Surrogate-model predictions

[ML-r²SCAN+rVV10] Imma NiFe2O4(100) [spinel (110)] covered by Pnma PdGe(101) (remark: this method failed a lab check: work of separation): work per unit area to separate the interface into two free surfaces = 1.6 J m⁻²
[ML-r²SCAN+rVV10] Im-3m Nb(110) covered by Pm-3m HoHg(100): work per unit area to separate the interface into two free surfaces = 3 J m⁻²
[ML-r²SCAN+rVV10] R-3m RbSmO2(0001) covered by I4_1/a HfGeO4(112): work per unit area to separate the interface into two free surfaces = 0.7 J m⁻²
[ML-r²SCAN+rVV10] Fm-3m K2O(111) covered by P6_3/mmc AlTi4N3(0001) (remark: this method failed a lab check: work of separation): work per unit area to separate the interface into two free surfaces = 0.7 J m⁻²
[ML-r²SCAN+rVV10] Mo(110)/B-ended NbB2(0001) (remark: this method has passed no lab check, and failed one on pairs that react): reversible work per unit area to separate the interface into two free surfaces = 5.1 J m⁻²
[ML-r²SCAN+rVV10] Ta(110)/OsB2(210) (remark: this method has passed no lab check, and failed one on pairs that react): reversible work per unit area to separate the interface into two free surfaces = 5 J m⁻²
[ML-r²SCAN+rVV10] I4/mcm CoSn2(100) covered by Im-3m Ta(100): work per unit area to separate the interface into two free surfaces = 2.9 J m⁻²
[ML-r²SCAN+rVV10] R-3m B6As(01-12) on P63/m Ba4Ta2O9(0001): work per unit area to separate the interface into two free surfaces = 0.5 J m⁻²
[ML-r²SCAN+rVV10] Fm-3m Pt(100) on Fm-3m Ag(111): work per unit area to separate the interface into two free surfaces = 3.1 J m⁻²
[ML-r²SCAN+rVV10] I4/mcm Mo5Si3(101) on P6/mmm La10Si8O3(10-10): work per unit area to separate the interface into two free surfaces = 3 J m⁻²
[ML-r²SCAN+rVV10] Ccce AuSn4(010) covered by Pm-3n V3Ge(100): work per unit area to separate the interface into two free surfaces = 2.3 J m⁻²
[ML-r²SCAN+rVV10] Pm-3m LuPd(100) covered by Pm-3m MgAg(100): work per unit area to separate the interface into two free surfaces = 3.1 J m⁻²
[ML-r²SCAN+rVV10] P63mc ZnO(10-10) on P-3m1 CaMg2N2(10-11): work per unit area to separate the interface into two free surfaces = 1.4 J m⁻²
[ML-r²SCAN+rVV10] P-6m2 ZrTe(11-20) on I41/amd YSi2(103): work per unit area to separate the interface into two free surfaces = 1.5 J m⁻²
[ML-r²SCAN+rVV10] R-3m NaHoS2(10-14) covered by Pm-3m VIr3(100) (remark: this method failed a lab check: work of separation): work per unit area to separate the interface into two free surfaces = 2.2 J m⁻²
[ML-r²SCAN+rVV10] RuAl(110) on VSi2(11−21) (C40 structure) (remark: this method has passed no lab check, and failed one on pairs that react): reversible work per unit area to separate the interface into two free surfaces = 4 J m⁻²